Values estimated by a neural network for possibly hypothetical materials (not simulated directly).

1. CsFeF4 in Pmma, orthorhombic, (100) surface plane, from the bulk band edges: ML-hybrid DFT (HSE06) E_vac − E_VBM 8.27 eV